1. actinium titanium oxide Ac4Ti3O12 (P-1, No. 2): ML-r²SCAN hole mass 5.3 m_e
2. thallium aluminum fluoride TlAlF4 (C2/c, No. 15): ML-r²SCAN hole mass 2.27 m_e
3. barium selenide BaSe2 (P31m, No. 157): ML-r²SCAN, without spin-orbit coupling, averaged at 300 K, over all directions mean hole mass 1.46 mₑ
4. KCOF3 (P-6, No. 174): ML-r²SCAN+rVV10 hole mass 17.7 m_e
5. Ba2Ra4MnNi2O9 (P2/m): ML-r²SCAN+U hole mass 7.0 m_e
6. niobium vanadium oxide NbVO4 (I41md, No. 109): ML-r²SCAN+U hole mass 4.2 m_e
7. Zn5BeO4Br4 (P222): an ML model of a calculation of effective masses (r²SCAN on HSE06's structure, without spin-orbit coupling) mean hole mass 2.08 mₑ
8. C28H28CoN2O6 (Fmm2, No. 42): ML-r²SCAN+rVV10 hole mass 19.9 m_e
9. barium lanthanum zirconium nitride BaLaZrN3 (P21/m, No. 11): ML-r²SCAN hole mass 1.04 m_e
10. Zn2Sn2AsP3 (C2, No. 5): ML-HSE06 + spin-orbit coupling hole mass 0.39 m_e
11. calcium tin sulfide Ca5SnS6 (C2/m, No. 12): ML-r²SCAN+rVV10 hole mass 2.44 m_e
12. magnesium nickel bromide Mg2NiBr6 (P-31m, No. 162): ML-r²SCAN+U+rVV10 hole mass 2.19 m_e